tetragonal TiAl3(101) contact on cubic Ge(100) / ML-r2SCAN+rVV10 with HSE06 band edges (remark: this method failed a lab check) / φBn 0.58 eV
Ba2YMnS5 (barium yttrium manganese sulfide) (space group Cmc21), S antisite on the Mn site, growth conditions giving the lowest defect formation energy / ML-r2SCAN+rVV10 with HSE06 band edges (remark: further charges may be stable) / E_form (EF at midgap) 1.21 eV